Estimates from a network trained on simulations for possibly hypothetical materials.

glassy Zn₀.₅₃Ga₀.₃₇Sn₀.₁Ox was studied in ML-r2SCAN+rVV10 (remark: a learned potential made the glass), where its ΔE_form equals -1.76 eV per atom.
amorphous C61H31B8 at 2.194 g/cm³ was studied in ML-r2SCAN+rVV10 (remark: a learned potential made the glass), where its ΔE_form equals 0.28 eV per atom.
glassy Te₀.₅₅Nb₀.₃₉Pb₀.₀₆Ox was studied in ML-r2SCAN+rVV10 (remark: a learned potential made the glass), where its ΔE_form equals -1.87 eV per atom.
amorphous Ge32In68 was studied in ML-r2SCAN+rVV10 (remark: a learned potential made the glass), where its ΔE_form equals 0.12 eV per atom.
amorphous Co65Ta26B9 was studied in ML-DFT (r2SCAN) (remark: a learned potential made the glass), where its ΔE_form equals 0.00 eV per atom.
glassy B₀.₆₉Si₀.₂₂Zn₀.₀₉Ox was studied in ML-r2SCAN+rVV10 (remark: a learned potential made the glass), where its ΔE_form equals -2.56 eV per atom.
Within ML-DFT (r2SCAN), melt-quenched amorphous Fe₀.₅₅Mn₀.₂Ta₀.₁₆Mo₀.₀₉ (remark: a learned potential made the glass) is found to have a ΔE_form of 0.20 eV per atom.
glassy Hf₀.₇₈Al₀.₀₉Sr₀.₀₈Zr₀.₀₅Ox was studied in ML-r2SCAN+rVV10 (remark: a learned potential made the glass), where its ΔE_form equals -3.68 eV per atom.
Within ML-DFT (r2SCAN), melt-quenched amorphous Fe₀.₅₃Nb₀.₃Cr₀.₀₉Sc₀.₀₈ (remark: a learned potential made the glass) is found to have a ΔE_form of 0.21 eV per atom.
Within ML-r2SCAN+rVV10, glassy SiTiOx (Si:Ti = 54:46) (remark: a learned potential made the glass) is found to have a ΔE_form of -3.08 eV per atom.
Within ML-r2SCAN+rVV10, glassy Si₀.₄₁Zr₀.₂₈La₀.₁₇K₀.₁₄Ox (remark: a learned potential made the glass) is found to have a ΔE_form of -3.29 eV per atom.
Within ML-r2SCAN+rVV10, glassy Si₀.₅₃W₀.₂₉Hf₀.₁₈Ox (remark: a learned potential made the glass) is found to have a ΔE_form of -2.79 eV per atom.
Within ML-r2SCAN+rVV10, glassy W₀.₄₂In₀.₃₈Ga₀.₂Ox (remark: a learned potential made the glass) is found to have a ΔE_form of -2.07 eV per atom.
Within ML-r2SCAN+rVV10, glassy magnesium zirconium oxynitride (Mg₀.₇₅Zr₀.₂₅O₀.₇₆₁N₀.₃₂₆) (remark: a learned potential made the glass) is found to have a ΔE_form of -2.45 eV per atom.
glassy magnesium titanium oxynitride (Mg₀.₉₄Ti₀.₀₆O₀.₅₁₉N₀.₃₆₁) was studied in ML-r2SCAN+rVV10 (remark: a learned potential made the glass), where its ΔE_form equals -1.87 eV per atom.
Within ML-r2SCAN+rVV10, glassy BAlInOx (B:Al:In = 59:29:12) (remark: a learned potential made the glass) is found to have a ΔE_form of -2.62 eV per atom.
Within ML-r2SCAN+rVV10, glassy Zn₀.₆₇Sn₀.₁₈Mg₀.₁₅Ox (remark: a learned potential made the glass) is found to have a ΔE_form of -1.79 eV per atom.
glassy hafnium aluminum lanthanum yttrium oxynitride (Hf₀.₅₄Al₀.₂₇La₀.₀₉Y₀.₁O₁.₂₀₁N₀.₃₇₉) was studied in ML-r2SCAN+rVV10 (remark: a learned potential made the glass), where its ΔE_form equals -3.11 eV per atom.
Within ML-r2SCAN+rVV10, amorphous Si43Zr32Al25 oxide (remark: a learned potential made the glass) is found to have a ΔE_form of -3.21 eV per atom.
Within ML-r2SCAN+rVV10, glassy Ti₀.₄In₀.₃₂Sn₀.₂₈Ox (remark: a learned potential made the glass) is found to have a ΔE_form of -2.44 eV per atom.
glassy silicon-boron-carbon (18 at.% Si, 7 at.% B and 75 at.% C, ρ = 2.766 g/cm³) was studied in ML-r2SCAN+rVV10 (remark: a learned potential made the glass), where its ΔE_form equals 0.51 eV per atom.
glassy Zn₀.₆₄Al₀.₃₆Ox was studied in ML-r2SCAN+rVV10 (remark: a learned potential made the glass), where its ΔE_form equals -2.23 eV per atom.
Within ML-r2SCAN+rVV10, amorphous S80Bi20 oxide (remark: a learned potential made the glass) is found to have a ΔE_form of -1.66 eV per atom.
Within ML-r2SCAN+rVV10, glassy Zr-Hf-O (cation ratio Zr:Hf = 84:16) (remark: a learned potential made the glass) is found to have a ΔE_form of -3.68 eV per atom.
Within ML-r2SCAN+rVV10, glassy Mg₀.₄₁Ta₀.₂₈Hf₀.₂₅Al₀.₀₆Ox (remark: a learned potential made the glass) is found to have a ΔE_form of -3.22 eV per atom.
melt-quenched amorphous Zr₀.₇₂Co₀.₁₆B₀.₀₉P₀.₀₃ was studied in ML-DFT (r2SCAN) (remark: a learned potential made the glass), where its ΔE_form equals -0.16 eV per atom.
Within ML-r2SCAN+rVV10, amorphous Sn49Zn29Al14In8 oxide (remark: a learned potential made the glass) is found to have a ΔE_form of -1.91 eV per atom.
Within ML-r2SCAN+rVV10, amorphous Zr65Ti21Hf14 oxide (remark: a learned potential made the glass) is found to have a ΔE_form of -3.61 eV per atom.
Within ML-r2SCAN+rVV10, glassy In₀.₃₆Sn₀.₃₃Ga₀.₂₁Zn₀.₁Ox (remark: a learned potential made the glass) is found to have a ΔE_form of -1.80 eV per atom.
melt-quenched amorphous W₀.₇₄B₀.₁Ti₀.₀₉Zn₀.₀₇ was studied in ML-DFT (r2SCAN) (remark: a learned potential made the glass), where its ΔE_form equals 0.28 eV per atom.
Within ML-r2SCAN+rVV10, glassy Nb₀.₆₉Hf₀.₃₁Ox (remark: a learned potential made the glass) is found to have a ΔE_form of -3.10 eV per atom.
glassy Ge₀.₅₃La₀.₂₄Se₀.₁₂Si₀.₁₁ was studied in ML-r2SCAN+rVV10 (remark: a learned potential made the glass), where its ΔE_form equals -0.56 eV per atom.